Output of a DFT surrogate (not first-principles results).

ML-r2SCAN run on NbIr₃/AlAs(110) stack finished: interfacial energy γ = 1.15 J/m2
ML-r2SCAN run on CaAu₅/GaAs(001) stack finished: interfacial energy γ = 0.20 J/m2
ML-r2SCAN run on La/InGaAs₂(110) stack finished: interfacial energy γ = -3.81 J/m2
ML-r2SCAN run on YIr/β-Ga₂O₃(100) stack finished: interfacial energy γ = -2.92 J/m2